monoclinic Bi2ZnO4 (space group Cc), vacant O site by ML-r2SCAN with HSE06 band edges (remark: further charges may be stable) -> charge-state transition level (+/0) referenced to the VBM 2.29 eV